Approximate values from a learned model for materials that may not exist (not calculations)

ML-DFT-r2SCAN gives amorphous Si-Ta-O-N (cation ratio Si:Ta = 67:33, N/(N+O) = 0.06) (remark: a learned potential made the glass) a per-atom formation energy of -2.78 eV per atom.